Properties predicted by machine learning for possibly hypothetical materials

ML-r2SCAN+rVV10 with HSE06 band edges run on HfTe3 (001) [P21/m]/Ba2ZnAs2 (010) [Ibam] (remark: this method failed a lab check) finished: Schottky barrier Φn = 1.01 eV